ML estimates (not simulated directly):

Compound & Symmetry & Method & Remark & Rate of change of the band gap with pressure [meV/GPa] \\
\hline
CdZn$_{2}$(CO$_{3}$)$_{2}$F$_{2}$ & Cmcm & ML-DFT (r2SCAN) & - & 33 \\
Nd$_{2}$Cu(SO$_{4}$)$_{2}$(TeO$_{3}$)$_{2}$ & P$\bar{3}$m1 & ML-DFT (r2SCAN) & 4f levels left out & 13 \\
BeIrF$_{6}$ & P$\bar{3}$1c & ML-DFT (r2SCAN) & - & -9 \\
Nd(HF)(AlF$_{4}$)$_{2}$F & P$\bar{1}$ & ML-DFT (r2SCAN) & 4f levels left out & 77 \\
InSn$_{2}$Br$_{5}$ & I4/mcm & ML-r2SCAN+rVV10 & - & -105 \\
Li$_{2}$SnV$_{2}$O$_{6}$ & Pnma & ML-r2SCAN+U & - & -9 \\
KVO(PO$_{4}$) (potassium vanadyl phosphate) & P$\bar{1}$ & ML-r2SCAN+U & - & -13 \\
MgInTiS$_{4}$ & Imma & ML-DFT (r2SCAN) & - & -18 \\
Ca$_{2}$MnHfO$_{6}$ & P2$_{1}$/c & ML-r2SCAN+U & - & 33 \\
PbCu$_{3}$V$_{2}$O$_{8}$Br$_{2}$ & Ibam & ML-DFT (r2SCAN) & - & -10 \\
AcV$_{3}$P$_{3}$S$_{2}$O$_{19}$ & I$\bar{4}$ & ML-r2SCAN+U & - & 3 \\
K$_{2}$CrCl$_{4}$ (potassium tetrachlorochromate(II)) & C2/m & ML-r2SCAN+U & - & -71 \\